A fitted model's guesses for real and hypothetical materials (not calculations).

Si0.59375Ge0.40625/Si0.75Ge0.25 on In0.5Ga0.5As(001) | ML-HSE06 + SOC (remark: this method failed a lab check) | conduction-band edge of Si0.75Ge0.25 above that of Si0.59375Ge0.40625 -0.09 eV
tetragonal erbium(III) phosphate, zirconium incorporated on the erbium sublattice (Zr_{Er}) | ML-r2SCAN with HSE06 band edges (remark: further charges may be stable; 4f levels left out) | (0/+1) level relative to the valence band maximum 5.18 eV
NaAlSeS [P1] | ML-DFT-HSE06 | estimated band gap 4.09 eV
NdPO4 (neodymium(III) phosphate) [I4_1/amd, tetragonal] | ML-r2SCAN+rVV10 | G-modulus 55 GPa